ML estimates for real and hypothetical materials (not simulated directly)

With ML-r2SCAN+rVV10, we obtain for Pb(111) on a ZnGa2O4(001) (spinel structure) substrate (remark: this method failed a lab check) a W_sep of 0.63 J m⁻². With ML-r2SCAN+rVV10 with HSE06 band edges, we obtain for the Au(100)–ML ZrS3 interface (remark: this method failed a lab check) an n-SBH of 0.17 eV. With ML-r2SCAN, we obtain for Si and Y on each other's sites in YSi2 [Cmcm] (charge: 0) a formation energy of a close antisite pair of 3.53 eV. With ML-HSE06, we obtain for cubic Cd4F12Na3Rb [Im-3, cubic] an estimated energy band gap of 5.34 eV. With ML-r2SCAN, we obtain for one nickel and one tin atom with their lattice sites swapped in tetragonal CaNi4Sn2 [I4/mcm, tetragonal] (charge: 0) a formation energy of a close antisite pair of 1.82 eV. Calculations on rhombohedral F7Mg3O3SbSe [R-3m, rhombohedral] with ML-HSE06 yield an estimated energy band gap of 4.71 eV. Calculations on rhombohedral Ba3O10Si2Sr3 [R-3, rhombohedral] (T = 300 K) with ML-r2SCAN yield a κ_lat without phonon-isotope scattering of 1.23 W/(m·K). Calculations on CaSnO3/BiScO3 on SrSnO3(001) with an ML model of a dielectric-dependent hybrid + SOC (remark: this method failed a lab check) yield a conduction band offset of BiScO3 with respect to CaSnO3 of 0.37 eV. Calculations on the In0.1875Al0.125Ga0.6875As/AlAs1−xPx (x = 0.1875) heterojunction on a (001) InP substrate with ML-HSE06 + SOC (remark: this method failed a lab check) yield a valence band offset of In0.1875Al0.125Ga0.6875As with respect to AlAs0.8125P0.1875 of 0.47 eV. Calculations on Hf6RuSn2 [P-62m] with ML-r2SCAN yield a plasma energy of 3.69 eV. With ML-r2SCAN, we obtain for a neutral vacant O site (Va_O) in monoclinic Be2Ir3O8 [C2/m, monoclinic] (in the oxygen-rich limit) a defect formation enthalpy ΔHf of 3.23 eV. With ML-r2SCAN, quasi-harmonic to first order, we obtain for CaNbRu [P4/nmm] an αV/3 at 300 K (r2SCAN) of 10.0 ppm/K. Calculations on hexagonal CNb2Si(0001) [P63/mmc, hexagonal] with ML-RPBE yield a H adsorption energy (RPBE) of -0.94 eV. With ML-r2SCANh, we obtain for orthorhombic Ba2BeTe3 [Pnma, orthorhombic] a formation energy per atom of -1.57 eV/atom. Calculations on orthorhombic BaLiTe3Y [Cmcm, orthorhombic] (temperature: 300) with ML-r2SCAN+rVV10 yield an isotopically pure average lattice thermal conductivity at 300 K (r2SCAN, BTE) of 1.87 W/(m·K). With ML-r2SCAN+rVV10, we obtain for RbGeBiBr6 [P312] a CBM effective mass of 0.79 m0. With ML-r2SCAN, we obtain for rhombohedral IrNaO3 [R-3, rhombohedral] (T = 300 K) a κ_lat without phonon-isotope scattering of 7.6 W/(m·K). Calculations on cubic GeIn4Te4(100) [P-43n, cubic] with ML-r2SCAN yield a surface formation energy of 0.39 J m⁻². Calculations on Zr0.63Hf0.21Mg0.12Ti0.04O1.88 glass with ML-r2SCAN+rVV10 (remark: a learned potential made the glass) yield an energy of formation of -3.60 eV/atom. With ML-r2SCAN+rVV10 with HSE06 band edges, we obtain for Y3TaO7(110) grown on Zr3GeO8(101) a valence band offset of Y3TaO7 with respect to Zr3GeO8 of 0.52 eV. With ML-r2SCAN, we obtain for hafnium scandium oxynitride glass (Sc/(Hf+Sc) = 0.31, N/(N+O) = 0.45) (remark: a learned potential made the glass) a low-frequency dielectric constant of 24.2. With ML-r2SCAN, we obtain for monoclinic B2Mg2Te5 [C2, monoclinic] an electronic dielectric permittivity εel (r2SCAN meta-GGA) of 7.04. Calculations on trigonal C3CdHf4Si4Ti2 [P3m1, trigonal] with ML-r2SCAN yield a bulk modulus B of 149 GPa. With ML-r2SCAN, we obtain for one platinum and one copper atom with their lattice sites swapped in tetragonal CuO6PtTa [P42nm, tetragonal] (charge: 0) a formation energy of a close antisite pair of 0.32 eV.